Surrogate-model predictions for real and hypothetical materials:

Cs2PtThS4 (space group P2/m) / ML-hybrid DFT (HSE06) / estimated VBM–CBM gap: 1.73 eV